According to ML-HSE06 hybrid DFT, a Mg-on-Li substitution in K2LiAlH6 (R-3m) (remark: further charges may be stable) has an ε(+1/0) − E_v of 3.60 eV.

At the ML-r2SCAN meta-GGA level, palladium dissolved at low concentration in Ga (Fm-3m) shows an enthalpy of solution from the pure element of -0.92 eV.